monoclinic bismuth manganese trioxide (BiMnO₃) [P2₁/m, no. 11] by ML-r2SCAN+U (remark: without LO-TO splitting) -> top zone-centre optical mode 637 cm-1
monoclinic Ba₅SnTe₆ (barium tin telluride) [C2/m, no. 12] by ML-r2SCAN+rVV10 (remark: without LO-TO splitting) -> top zone-centre optical mode 117 cm-1
trigonal PbAs₂O₆ [P3̄1m, no. 162] by ML-r2SCAN meta-GGA (remark: without LO-TO splitting) -> top zone-centre optical mode 722 cm-1
K3Rb2Si10Ge5As15 [P2/m] by ML-r2SCAN+rVV10 (remark: without LO-TO splitting) -> top zone-centre optical mode 454 cm-1
hexagonal Na₅Bi₃PbF₁₈ (sodium bismuth lead fluoride) [P6₁, no. 169] by ML-r2SCAN meta-GGA (remark: without LO-TO splitting) -> top zone-centre optical mode 490 cm-1
orthorhombic C₃H₈N₂S₂ [Cmcm, no. 63] by ML-r2SCAN meta-GGA (remark: without LO-TO splitting) -> top zone-centre optical mode 3472 cm-1
tetragonal trimanganese tetroxide (Mn₃O₄) [P4₂/mbc, no. 135] by ML-r2SCANh (remark: without LO-TO splitting) -> top zone-centre optical mode 661 cm-1
YCuZrS4 [Imma] by ML-r2SCAN meta-GGA (remark: without LO-TO splitting) -> top zone-centre optical mode 353 cm-1
Al2Cr11Os2C7 [R-3m] by ML-r2SCAN meta-GGA (remark: without LO-TO splitting) -> top zone-centre optical mode 713 cm-1
monoclinic niobium oxide trifluoride (NbOF₃) [Pc, no. 7] by ML-r2SCAN+rVV10 (remark: without LO-TO splitting) -> top zone-centre optical mode 951 cm-1
tetragonal Al₂SrSiO₆ [I4̄m2, no. 119] by ML-r2SCAN meta-GGA (remark: without LO-TO splitting) -> top zone-centre optical mode 1047 cm-1
monoclinic silver(II) sulphate (AgSO₄) [C2/c, no. 15] by ML-r2SCAN meta-GGA (remark: without LO-TO splitting) -> top zone-centre optical mode 1136 cm-1
rhombohedral MoGeO₃ [R3̄, no. 148] by ML-HSE06 hybrid DFT (remark: without LO-TO splitting) -> top zone-centre optical mode 735 cm-1
monoclinic Sr₂LaNbO₆ (strontium lanthanum niobium oxide) [C2/m, no. 12] by ML-r2SCAN meta-GGA (remark: without LO-TO splitting) -> top zone-centre optical mode 762 cm-1
monoclinic Cr₂Na₂AsS₆ [C2/m, no. 12] by ML-r2SCAN+rVV10 (remark: without LO-TO splitting) -> top zone-centre optical mode 361 cm-1
monoclinic Li₃Ti₂Sn₄F₂₁ (lithium titanium tin fluoride) [P2₁/m, no. 11] by ML-r2SCAN+U (remark: without LO-TO splitting) -> top zone-centre optical mode 676 cm-1
tetragonal EuLi₂SiSe₄ [I4̄2m, no. 121] by ML-r2SCAN+rVV10 (remark: without LO-TO splitting) -> top zone-centre optical mode 456 cm-1
orthorhombic BaCl₂·2H₂O [Pbcn, no. 60] by ML-r2SCAN+rVV10 (remark: without LO-TO splitting) -> top zone-centre optical mode 3760 cm-1
monoclinic La₃BeAlO₁₂ (lanthanum beryllium aluminum oxide) [P2₁, no. 4] by ML-HSE06 hybrid DFT (remark: without LO-TO splitting) -> top zone-centre optical mode 1228 cm-1
orthorhombic CaInTiGe₄ (calcium indium titanium germanide) [Imma, no. 74] by ML-r2SCAN+U (remark: without LO-TO splitting) -> top zone-centre optical mode 270 cm-1
monoclinic Tl₂TaSr₄SbO₁₂ [Pc, no. 7] by ML-r2SCAN meta-GGA (remark: without LO-TO splitting) -> top zone-centre optical mode 744 cm-1
orthorhombic Sr₂GeS₄ [Pnma, no. 62] by ML-PBE0 (remark: without LO-TO splitting) -> top zone-centre optical mode 411 cm-1
triclinic BiNbF₁₀ (bismuth niobium fluoride) [P1̄, no. 2] by ML-r2SCAN+rVV10 (remark: without LO-TO splitting) -> top zone-centre optical mode 743 cm-1
monoclinic Sr₅SnS₆ (strontium tin sulfide) [C2/m, no. 12] by ML-r2SCAN+rVV10 (remark: without LO-TO splitting) -> top zone-centre optical mode 239 cm-1
orthorhombic CuCr₃Sr₃B₃O₁₃ [Pnma, no. 62] by ML-r2SCAN+U (remark: without LO-TO splitting) -> top zone-centre optical mode 1290 cm-1
tetragonal SrHfSb₂O₈ [I4̄m2, no. 119] by ML-r2SCAN meta-GGA (remark: without LO-TO splitting) -> top zone-centre optical mode 818 cm-1
monoclinic Sr₂Rb₃SbO₆ [C2/m, no. 12] by ML-r2SCAN meta-GGA (remark: without LO-TO splitting) -> top zone-centre optical mode 533 cm-1
Co3Ge [Imma] by ML-r2SCAN meta-GGA (remark: without LO-TO splitting) -> top zone-centre optical mode 280 cm-1
cubic trisodium antimonide (Na₃Sb) [Fm3̄m, no. 225] by ML-r2SCAN+rVV10 (remark: without LO-TO splitting) -> top zone-centre optical mode 165 cm-1
rhombohedral KSr₃TaO₆ (potassium strontium tantalum oxide) [R3̄c, no. 167] by ML-r2SCAN meta-GGA (remark: without LO-TO splitting) -> top zone-centre optical mode 701 cm-1
triclinic Na₃SrTaO₅ (sodium strontium tantalum oxide) [P1̄, no. 2] by ML-r2SCAN meta-GGA (remark: without LO-TO splitting) -> top zone-centre optical mode 751 cm-1
orthorhombic Cd₂LaInS₅ (cadmium lanthanum indium sulfide) [Cmc2₁, no. 36] by ML-r2SCAN+rVV10 (remark: without LO-TO splitting) -> top zone-centre optical mode 344 cm-1